Rough figures, taken from calculations and perturbed at random.

We consider F migration by the interstitial mechanism in SiGe (F-43m, ordered zinc-blende, charge +1) (remark: At the lowest form or the saddle a carrier is only weakly bound, and spreads over much of the supercell), for which the approximate hybrid DFT (HSE06) energy barrier for three-dimensional migration is 1.42 eV.
Density functional theory with approximate hybrid DFT (HSE06) puts the barrier to migration along the (0 0 1) plane for Sc migration by the vacancy mechanism in YOF (R-3m, rhombohedral, on Y's site, paired with a vacancy of Y, charge -3) at 3.01 eV.
Note on vacancy-mediated zinc diffusion on the tungsten sublattice in W: energy barrier for three-dimensional migration with approximate DFT (r2SCAN) is 2.02 eV.
The value we adopt for the approximate hybrid DFT (HSE06) energy barrier for three-dimensional migration of vacancy-mediated fluorine diffusion on the oxygen sublattice in bixbyite Sc2O3 (Ia-3, No. 206, q = +3) (remark: The guest and the vacancy have formal charges of one sign, so they may repel, and be kept together only by the definition) is about 1.26 eV.
Note that the approximate hybrid DFT (HSE06) energy barrier for three-dimensional migration for fluorine hopping between interstitial positions in corundum Al2O3 (R-3c, No. 167, q = -1) is about 2.2 eV.
For reference, the approximate DFT (r2SCAN) barrier to migration along the (1 0 0) plane for indium hopping between interstitial positions in monoclinic ZrO2 (P21/c, No. 14, q = +1) is about 2.2 eV.
Our approximate hybrid DFT (HSE06) estimate of the migration energy along [0 0 1] for calcium hopping between interstitial positions in β-Si3N4 (P63/m, No. 176, q = +2) is about 0.50 eV.
The approximate hybrid DFT (HSE06) data give the energy barrier for three-dimensional migration for vacancy-mediated antimony diffusion on the silicon sublattice in 3C-SiC (F-43m, No. 216, q = 0, unpaired electrons: 1) as 5.13 eV.
With the approximate hybrid DFT (HSE06) functional, the migration energy along [0 0 1] for germanium hopping between interstitial positions in zircon-type ZrSiO4 (I41/amd, No. 141, q = 0) works out to about 0.1 eV.
Turning to tantalum hopping between interstitial positions in corundum Al2O3 (R-3c, No. 167, q = +2, unpaired electrons: 1), the approximate hybrid DFT (HSE06) migration energy along [0 0 1] amounts to 3.0 eV.
